ML-r²SCAN predicts that La14ScY (P4/mmm) has a daylight through a 10 nm film of 21 %.
ML-r²SCAN gives Ti3Ru4Ge (Pmmm) a daylight through a 10 nm film of 11 %.
ML-r²SCAN+rVV10 gives La4MgTe3 (Cmmm) a daylight through a 10 nm film of 59 %.
ML-r²SCAN gives C4Hf5Si (Immm) a daylight through a 10 nm film of 29 %.
ML-r²SCAN predicts that Hf3La5 (Cmmm) has a daylight through a 10 nm film of 20 %.
ML-r²SCAN gives ordered YTi0.5Hf0.5P2 (P2/m) a daylight through a 10 nm film of 39 %.
ML-r²SCAN predicts that ScSi4Zn2Al (R-3m) has a daylight through a 10 nm film of 17 %.
ML-r²SCAN predicts that GePtRhZr (Pmmm) has a daylight through a 10 nm film of 18 %.
ML-r²SCAN predicts that ZrPt4Ga3 (R-3m) has a daylight through a 10 nm film of 28 %.
ML-r²SCAN+rVV10 predicts that HfRu2Se6 (Pnnm) has a daylight through a 10 nm film of 32 %.
ML-r²SCAN gives CoGe3La (I4mm) a daylight through a 10 nm film of 19 %.
ML-r²SCAN gives Ga4PtSr2Zn3 (P-4m2) a daylight through a 10 nm film of 32 %.
ML-r²SCAN gives CaGa2Y (Fm-3m) a daylight through a 10 nm film of 17 %.
ML-r²SCAN predicts that BiGaPd (F-43m) has a daylight through a 10 nm film of 18 %.
ML-r²SCAN gives N4TiY4 (I4/m) a daylight through a 10 nm film of 60 %.
ML-r²SCAN predicts that Bi2Ir3Se2 (C2/m) has a daylight through a 10 nm film of 25 %.
ML-r²SCAN+rVV10 predicts that YBi2 (I4/mmm) has a daylight through a 10 nm film of 24 %.
ML-r²SCAN predicts that AlCu2Mg3 (Fd-3m) has a daylight through a 10 nm film of 16 %.
ML-r²SCAN predicts that La2Pd6Zn (P-3m1) has a daylight through a 10 nm film of 23 %.
ML-r²SCAN gives GaSc2Zn (Fm-3m) a daylight through a 10 nm film of 22 %.
ML-r²SCAN predicts that La2Al4AuSi3 (P-4m2) has a daylight through a 10 nm film of 20 %.
ML-r²SCAN gives Ge24Mg7Sc (Pm-3m) a daylight through a 10 nm film of 13 %.
ML-r²SCAN predicts that TiV2MoZn2C2 (P3m1) has a daylight through a 10 nm film of 23 %.
ML-r²SCAN gives MgNb5O8 (P4/m) a daylight through a 10 nm film of 42 %.
ML-r²SCAN gives Cu16Ga16Sc3Y9 (P2/m) a daylight through a 10 nm film of 31 %.
ML-r²SCAN predicts that CaCu4Si2 (I4/mcm) has a daylight through a 10 nm film of 37 %.
ML-r²SCAN predicts that Co3NiSc2 (R-3m) has a daylight through a 10 nm film of 21 %.
ML-r²SCAN gives ScSiZr (Pm) a daylight through a 10 nm film of 26 %.
ML-r²SCAN predicts that Rh2Ge3 (P-3m1) has a daylight through a 10 nm film of 23 %.
ML-r²SCAN gives FeGa4Zn5 (P4/mmm) a daylight through a 10 nm film of 13 %.
ML-r²SCAN gives Sr6Al8Ga3Ir6Pt2Au (P1) a daylight through a 10 nm film of 32 %.
ML-r²SCAN gives Au4HfMn (P4/mmm) a daylight through a 10 nm film of 28 %.